Estimates, from a fitted model

Furthermore, Li2MgAl exhibits an ML-estimated electrical resistivity of 0.87 μΩ·cm.
Furthermore, CsN8 exhibits an ML-estimated highest optical phonon frequency of 2276 cm⁻¹.
Furthermore, Ba2Ge7O16 exhibits an ML-estimated Poisson's ratio of 0.28.
Furthermore, Cs2Mn2RhBr9 exhibits an ML-estimated heat of formation of -1.25 eV/atom.
Furthermore, Pd3Al exhibits an ML-estimated heat of formation of -0.69 eV/atom.
Furthermore, Mo7Zr3 exhibits an ML-estimated Debye temperature of 430 kelvin.
Furthermore, YScS3 exhibits an ML-estimated band gap of 2.19 electron-volts.
Furthermore, Hf0.97Zr0.03N0.97O0.01 exhibits an ML-estimated Debye temperature of 400 kelvin.
Furthermore, PbTi0.71Hf0.29O3 (P4mm) exhibits an ML-estimated band gap of 3.71 electron-volts.
Furthermore, RbNa4GeAs2.85Si0.15 [Pnma] exhibits an ML-estimated volume per atom of 27 Å³.
Furthermore, Na2Ti18Ge17 (P31m) exhibits an ML-estimated cell parameter c of 6.35 Angstrom.
Furthermore, IK0.8Cs0.2 exhibits an ML-estimated thermal conductivity of 1.95 W/m·K.